A fitted model's guesses for known or invented materials (not simulated directly):

When In0.75Al0.25As/InP on InAs0.5P0.5(110) is calculated with ML-HSE06 + spin-orbit coupling (remark: this method failed a lab check), the conduction band offset ΔE_c (positive if lower in In0.75Al0.25As) is 0.0 eV.
When ordered BeSn0.5Si0.5As2 (space group I-4) is calculated with ML-r2SCAN (remark: without LO-TO splitting), the top zone-centre optical mode is 548 cm^-1.
We ran ML-r2SCAN+rVV10 on AlInP2(100) [zincblende (110)] on top of Na2S(110) (remark: this method failed a lab check) and found that its work of separation (WoS) is 1.1 J/m².
We ran ML-r2SCAN+rVV10 on a-Si–Y–B–O (21.4 at.% Si, 12.9 at.% Y, 1.4 at.% B and 64.3 at.% O) (remark: a learned potential made the glass) and found that its elastic modulus (E) is 82 GPa.
We ran ML-HSE06 + spin-orbit coupling on an InAs0.375P0.625/Al0.75Ga0.25Sb heterostructure (substrate: InAs(001)) (remark: this method failed a lab check) and found that its conduction band offset ΔE_c (positive if lower in InAs0.375P0.625) is 1.1 eV.
When O6PdScTe (space group P-31c) is calculated with ML-r2SCAN and HSE06, the total (electronic + ionic) dielectric constant is 14.
When the (100) face of Mn2RuTa3 (space group P4/mmm) is calculated with ML-r2SCAN, the WF is 3.9 eV.
When CsKCeF6 (space group P-31c) is calculated with ML-r2SCAN, the valence-band hole effective mass is 25 m0.